Estimated by a model fitted to DFT

A beryllium–strontium defect pair (Be(i)–Sr(Hf)) in monoclinic hafnium(IV) oxide (P21/c) was studied in ML-predicted DFT-HSE06, where its binding energy (positive if they attract) (Sr_Hf(-2) + Be_i(+2) → Sr_Hf–Be_i(0)) equals 1.34 eV.
Within estimated DFT-HSE06, a scandium–magnesium defect pair (Sc(Al)–Mg(Al)) in corundum (aluminum(III) oxide) is found to have a binding energy (positive if they attract) (Mg_Al(+1) + Sc_Al(+1) → Mg_Al–Sc_Al(+2)) of 0.1 eV.